Surrogate-model predictions

YCu₅(112̄1) [P6/mmm] on Ni₃N(101̄1) [P6₃22]; surrogate r2SCAN+rVV10; interfacial work of separation 3.83 J m-2